Machine-learning estimates for known or invented materials (not calculations).

compound; space group; case; functional; remark; result
YBe3AlC3; R3m; -; ML-DFT-r2SCAN; -; K0 173 GPa
P-3m1 Tm2O2S(0001) on Pbcm TlF(100); -; -; ML-r2SCAN+rVV10; this method failed a lab check; interface separation energy 0.36 J m-2
BeSiSbP; C2/c; (001) surface; ML-DFT-r2SCAN; -; γ_surf 0.85 J m-2
TiW(100) [Fd-3m] [bcc (100)] contact to HfSiO4(110) [I41/amd]; -; -; ML-r2SCAN+rVV10 with HSE06 band edges; this method failed a lab check; electron Schottky barrier 1.95 eV